Estimated by a model fitted to DFT

ML-predicted HSE06 run on polar orthorhombic HfO2, W occupying one Hf site next to P substituting for O (remark: shallow levels aren't counted) finished: transition level above valence band (+3/+1) = 2.02 eV
ML-predicted HSE06 run on HfZrO4 [Pc], Zn on the Hf sublattice with C at a site normally held by Hf as its nearest neighbour, an ordered alloy (remark: shallow levels aren't counted) finished: ε(+4/+3) − E_V = 0.18 eV
ML-predicted HSE06 run on h-BN [P63/mmc], substitutional B on the N site with In substituting for B as its nearest neighbour (remark: shallow levels aren't counted) finished: transition level above valence band (+3/+2) = 0.19 eV
surrogate HSE06 run on wurtzite GaN, first-neighbour pair formed by a single P atom replacing N and Se at a site normally held by N (remark: shallow levels aren't counted) finished: (+2/+1) level measured from the valence band maximum = 0.03 eV